ML-r²SCAN with HSE06's shift gives glassy YWON (17 at.% Y, 15.7 at.% W, 57.3 at.% O and 10.1 at.% N) (remark: a learned potential made the glass; this method failed a lab check) a refractive index at 633 nm of 2.072.

ML-r²SCAN with HSE06's shift predicts that amorphous Hf72Y28 oxide (remark: a learned potential made the glass; this method failed a lab check) has a refractive index at 633 nm of 2.061.

ML-r²SCAN with HSE06's shift predicts that glassy SiLaZrON (20.7 at.% Si, 9.8 at.% La, 5.8 at.% Zr, 56.1 at.% O and 7.7 at.% N) (remark: a learned potential made the glass; this method failed a lab check) has a refractive index at 633 nm of 1.844.

ML-r²SCAN with HSE06's shift gives amorphous Ba71Fe24Nb5 oxide (remark: a learned potential made the glass; this method failed a lab check) a refractive index at 633 nm of 1.954.